Surrogate-model predictions

ML-r2SCAN+rVV10 predicts that cubic ScSe(100)/hexagonal NbAu₂(11-20) has an ideal work of separation of 2.1 J/m2.
ML-r2SCAN+rVV10 predicts that orthorhombic SrCaSi(100)/cubic MgO(100) has an ideal work of separation of 0.4 J/m2.
ML-r2SCAN+rVV10 gives hexagonal Ti₂AlN(0001)/SnSe(100) (Pnma) (remark: this method failed a lab check: work of separation) an ideal work of separation of 2.8 J/m2.
ML-r2SCAN+rVV10 predicts that rhombohedral SrSn₂As₂(0001)/hexagonal CdS(0001)A (remark: this method failed a lab check: work of separation) has an ideal work of separation of 0.5 J/m2.
ML-r2SCAN+rVV10 predicts that P3221 SiO2(01-11) on Pm-3m Ca3BiN(110) has an ideal work of separation of 2.1 J/m2.
ML-r2SCAN+rVV10 predicts that hexagonal Mg(0001)/hexagonal Pr(0001) has an ideal work of separation of 1.5 J/m2.
ML-r2SCAN+rVV10 predicts that cubic YMg(111)/cubic Li₂Te(111) (remark: this method failed a lab check: work of separation) has an ideal work of separation of 0.9 J/m2.
ML-r2SCAN+rVV10 predicts that cubic NbIr₃(100)/orthorhombic NiSi(001) has an ideal work of separation of 4.6 J/m2.
ML-r2SCAN+rVV10 gives Pt(001) bonded to CuAl2-type Mo₂B(101) (remark: this method has passed no lab check, and failed one on pairs that react) an ideal work of separation of 5.4 J/m2.
ML-r2SCAN+rVV10 gives Pm-3m FeCo(110) on Amm2 BaTiO3(010) (remark: this method failed a lab check: work of separation) an ideal work of separation of 1.5 J/m2.
ML-r2SCAN+rVV10 gives P63/mmc RhTe(10-11) on I4/mmm Bi2O2Te(101) (remark: this method failed a lab check: work of separation) an ideal work of separation of 1.4 J/m2.
ML-r2SCAN+rVV10 gives rhombohedral PtCoO₂(0001)/orthorhombic Hf₃AlN(001) an ideal work of separation of 6.3 J/m2.
ML-r2SCAN+rVV10 gives cubic ZrB₁₂(110)/tetragonal RuO₂(100) an ideal work of separation of 4.2 J/m2.
ML-r2SCAN+rVV10 gives cubic ThSe(100)/InSe(0001) (P-6m2) (remark: this method failed a lab check: work of separation) an ideal work of separation of 0.4 J/m2.
ML-r2SCAN+rVV10 predicts that Cmcm CrB(010) on P-6m2 MoP(10-11) has an ideal work of separation of 4.5 J/m2.
ML-r2SCAN+rVV10 predicts that P63mc BeO(0001)A on Fdd2 PdF4(010) has an ideal work of separation of 2.8 J/m2.
ML-r2SCAN+rVV10 predicts that cubic Ir₂P(111)/cubic TmMg(100) has an ideal work of separation of 4 J/m2.
ML-r2SCAN+rVV10 predicts that Pt(001) on GeO2(101) (rutile structure) (remark: this method failed a lab check: a work of adhesion's change between two substrates) has an ideal work of separation of 1.7 J/m2.
ML-r2SCAN+rVV10 predicts that TaN(10-10) (P-62m)/hexagonal InN(10-10) (remark: this method failed a lab check: work of separation) has an ideal work of separation of 2.9 J/m2.
ML-r2SCAN+rVV10 gives cubic HoRh(100)/monoclinic In₂Ge₂O₇(010) (remark: this method failed a lab check: work of separation) an ideal work of separation of 3.4 J/m2.
ML-r2SCAN+rVV10 gives cubic FeNi₃(100)/tetragonal TeO₂(100) (remark: this method failed a lab check: work of separation) an ideal work of separation of 2.3 J/m2.
ML-r2SCAN+rVV10 gives orthorhombic ZrTe₅(010)/hexagonal Ti₂GaC(0001) an ideal work of separation of 2.4 J/m2.
ML-r2SCAN+rVV10 predicts that NiAl(110) bonded to litharge-type PbO(001) (remark: this method failed a lab check: a work of adhesion's change between two substrates) has an ideal work of separation of 0.6 J/m2.
ML-r2SCAN+rVV10 gives rhombohedral RbTmO₂(10-14)/orthorhombic ZrO₂(110) an ideal work of separation of 1.6 J/m2.
ML-r2SCAN+rVV10 predicts that Pb(001) bonded to tungsten carbide-type MoC(10−11) (remark: this method has passed no lab check, and failed one on pairs that react) has an ideal work of separation of 1.8 J/m2.
ML-r2SCAN+rVV10 gives cubic CoSi₂(111)/rhombohedral RhF₃(0001) (remark: this method failed a lab check: work of separation) an ideal work of separation of 3.8 J/m2.
ML-r2SCAN+rVV10 gives rhombohedral Ga₃PO₇(11-20)/tetragonal Ca₄As₂O(101) an ideal work of separation of 2.5 J/m2.
ML-r2SCAN+rVV10 gives TiAl(101) bonded to ilmenite-type MgTiO₃(10−14) (remark: this method failed a lab check: a work of adhesion's change between two substrates) an ideal work of separation of 1.7 J/m2.
ML-r2SCAN+rVV10 predicts that tetragonal NbRu(111)/cubic ZrRh₃(110) has an ideal work of separation of 5.7 J/m2.
ML-r2SCAN+rVV10 predicts that cubic ZnS(100)/tetragonal ZnGa₂Se₄(100) has an ideal work of separation of 1 J/m2.
ML-r2SCAN+rVV10 gives cubic CaS(100)/cubic TlBr(110) an ideal work of separation of 0.4 J/m2.
ML-r2SCAN+rVV10 predicts that P4/mmm NbIr(110) on Pnma ZrPtGe(001) has an ideal work of separation of 4.2 J/m2.